Estimated by a model fitted to DFT

With estimated r²SCAN+rVV10, we obtain for cubic MgAg(111)/cubic AlAs(110) (remark: this method failed a lab check: work of separation) a work of separation of 1.25 J/m².

Calculations on Sc(0001) on Hf-ended HfB2(0001) (aluminium diboride structure) with estimated r²SCAN+rVV10 (remark: this method has passed no lab check, and failed one on pairs that react) yield a work of separation of 3.71 J/m².

With estimated r²SCAN+rVV10, we obtain for R-3m Pt3Te4(0001) on C2/m TaAs2(20-1) a work of separation of 0.74 J/m².

Calculations on tetragonal FeNi(001)/rhombohedral ZnSnO3(11-20) with estimated r²SCAN+rVV10 (remark: this method failed a lab check: work of separation) yield a work of separation of 3.17 J/m².

With estimated r²SCAN+rVV10, we obtain for FeB-type ZrGe(001)/hexagonal Be(10-10) a work of separation of 2.53 J/m².

Calculations on V-ended VB2(0001) (aluminium diboride type) covered by Au(111) with estimated r²SCAN+rVV10 (remark: this method has passed no lab check, and failed one on pairs that react) yield a work of separation of 4.3 J/m².

Calculations on tetragonal YB4(100)/fcc Co(110) with estimated r²SCAN+rVV10 yield a work of separation of 2.38 J/m².

Calculations on body-centered tetragonal In(001)/orthorhombic HfSi2(021) with estimated r²SCAN+rVV10 yield a work of separation of 1.3 J/m².